Learned estimates of DFT results for real and hypothetical materials.

compound; symmetry; system; theory; remark; result
NiAg3; P4/mmm; -; ML-r2SCAN; -; G 38 GPa
silver zinc phosphate; P21/c; Si interstitial defect (Si_i), in the growth that favours it most; ML-r2SCAN with HSE06 band edges; further charges may be stable; formation energy (EF = Eg/2) 6.3 eV